These calculated values have been blurred a little, so none is exact

approximate HSE06 predicts that Te on As's site next to a vacancy of Ga in cubic GaAs (remark: v_Ga can rearrange into a lower defect) has a charge-conserving binding energy for Te_As(+1) + v_Ga(-3) → Te_As–v_Ga(-2) of 1.36 eV.